ML estimates (not calculations)

| Crystal | Functional | Remark | Formation energy [eV/atom] |
|---|---|---|---|
| amorphous Ge82N18 at 2.317 g/cm³ | ML-r²SCAN+rVV10 | a learned potential made the glass | 0.22 |